Estimated by a model fitted to DFT

ML-estimated r2SCAN+rVV10 run on film of YAg(100) on MgCu₂(100) finished: work of separation = 2.82 J/m²
ML-estimated r2SCAN+rVV10 run on film of Nb₃Au(110) on RbLaO₂(101̄4) (remark: this method failed a lab check: work of separation) finished: work of separation = 1.31 J/m²
ML-estimated r2SCAN+rVV10 run on film of Pt(111) on V₃Si(100) finished: work of separation = 5.36 J/m²
ML-estimated r2SCAN+rVV10 run on film of AuSn(101̄0) on NiS(112̄0) finished: work of separation = 1.26 J/m²
ML-estimated r2SCAN+rVV10 run on film of Cr₅B₃(001) on HfW₂(100) finished: work of separation = 5.8 J/m²
ML-estimated r2SCAN+rVV10 run on film of Cu(111) on LiRhO₂(101̄4) (remark: this method failed a lab check: work of separation) finished: work of separation = 1.94 J/m²
ML-estimated r2SCAN+rVV10 run on film of Mo₂C(101) on Fe₃Al(111) finished: work of separation = 4.76 J/m²
ML-estimated r2SCAN+rVV10 run on film of AlP(110) on Li₂Te(110) finished: work of separation = 0.5 J/m²
ML-estimated r2SCAN+rVV10 run on film of Ta₂C(0001) on Y₆WO₁₂(112̄0) (remark: this method failed a lab check: work of separation) finished: work of separation = 1.54 J/m²
ML-estimated r2SCAN+rVV10 run on film of Pt₂B(0001) on ZrSi₂(010) finished: work of separation = 4.13 J/m²
ML-estimated r2SCAN+rVV10 run on P63/mmc WB2(0001) on P6422 TaSi2(0001) finished: work of separation = 5.42 J/m²
ML-estimated r2SCAN+rVV10 run on C2/c Cu6Sn5(100) on Fm-3m BaTe(100) (remark: this method failed a lab check: work of separation) finished: work of separation = 0.76 J/m²
ML-estimated r2SCAN+rVV10 run on film of ZrW₂(110) on MgTiO₃(011̄2) (remark: this method failed a lab check: work of separation) finished: work of separation = 2.34 J/m²
ML-estimated r2SCAN+rVV10 run on film of GaAs(110) on Tl₂PtCl₆(110) finished: work of separation = 0.38 J/m²
ML-estimated r2SCAN+rVV10 run on film of TiIr₃(111) on Hf₂N₂S(0001) (remark: this method failed a lab check: work of separation) finished: work of separation = 2.67 J/m²
ML-estimated r2SCAN+rVV10 run on film of Sc₂S₃(001) on Ba₃SiO₅(112) finished: work of separation = 1.57 J/m²
ML-estimated r2SCAN+rVV10 run on film of Nb₃Se₄(112̄0) on Tc(101̄0) finished: work of separation = 1.97 J/m²
ML-estimated r2SCAN+rVV10 run on F-43m ZnSe(111)A on F-43m ZnS(111)B finished: work of separation = 1.61 J/m²
ML-estimated r2SCAN+rVV10 run on film of YH₂(110) on Sb₂TeSe₂(0001) (remark: this method failed a lab check: work of separation) finished: work of separation = 1 J/m²
ML-estimated r2SCAN+rVV10 run on Fd-3m YPt2(110) on P63/mmc Ti2GaN(0001) finished: work of separation = 4.58 J/m²
ML-estimated r2SCAN+rVV10 run on P63/mmc Zr(0001) on P63/mmc MgMoN2(0001) (remark: this method failed a lab check: work of separation) finished: work of separation = 2.17 J/m²
ML-estimated r2SCAN+rVV10 run on Pb(001) deposited on HfN(001) (rock salt structure) (remark: this method has passed no lab check, and failed one on pairs that react) finished: work of separation = 1.37 J/m²
ML-estimated r2SCAN+rVV10 run on film of LiGa(110) on Fe₃Al₂Si₄(010) finished: work of separation = 2.12 J/m²
ML-estimated r2SCAN+rVV10 run on film of TaO₂(101) on Al(111) finished: work of separation = 1.95 J/m²
ML-estimated r2SCAN+rVV10 run on film of Hf₂S(0001) on V₂C(010) finished: work of separation = 4.78 J/m²
ML-estimated r2SCAN+rVV10 run on Sn(100) deposited on RuO₂(101) (rutile structure) (remark: this method has passed no lab check, and failed one on pairs that react) finished: work of separation = 1.47 J/m²
ML-estimated r2SCAN+rVV10 run on film of Rh(100) on Ca₃PN(110) (remark: this method failed a lab check: work of separation) finished: work of separation = 1.55 J/m²